These calculated values have been blurred a little, so none is exact.

As for the fluorine–magnesium complex (F_O–Mg_Hf) in monoclinic HfZrO₄ (Pc, an ordered alloy) (remark: the host may rearrange around F_O–Mg_Hf(+1)), the transition level above valence band (+1/-1) with approximate HSE06 comes out at about 1.39 eV.
With the approximate r²SCAN functional, the transition level above valence band (0/-1) for the boron–oxygen complex (B_Si–O_C) in 4H-SiC (P6₃mc) (remark: B_Si–O_C(-1) may not be converged; at or just beyond a band edge in HSE06) works out to 2.19 eV.
In the approximate HSE06 description of the silver–chlorine complex (Ag_Zn–Cl_O) in zincite (ZnO), the transition level above valence band (+1/0) is about 0.68 eV.
Modelling the hydrogen–oxygen complex (Hᵢ–Oᵢ) in bixbyite In₂O₃ (Ia3̄) with approximate r²SCAN, one finds that the transition level above valence band (+2/+1) is about -0.20 eV.
The approximate r²SCAN result for the transition level above valence band (+1/0) of the lanthanum–tantalum complex (La_Hf–Ta_Hf) in monoclinic HfO₂ is 0.2 eV.
Applied to Hf on Al's site next to N on O's site in theta-Al2O3 (C2/m), approximate HSE06 gives the transition level above valence band (0/-1) as 5.98 eV.
[approximate HSE06] The transition level above valence band (-1/-2) for a substitutional magnesium atom in cubic C (Fd3̄m) is 2.66 eV.
Next is a vacancy of O next to a vacancy of Zr in HfZrO4 (Pc, an ordered alloy) (remark: v_O–v_Zr(-6) may not be converged), where approximate PBE0 puts the transition level above valence band (-4/-6) at about 5.72 eV.
Modelling S on N's site next to a vacancy of B in BN (F-43m) with approximate HSE06, one finds that the transition level above valence band (-1/-2) is about 3.45 eV.
The approximate PBE0 data give the transition level above valence band (-2/-3) for the carbon–tungsten complex (C_O–W_Hf) in monoclinic HfO₂ (remark: C_O–W_Hf can rearrange into a lower defect) as about 5.76 eV.
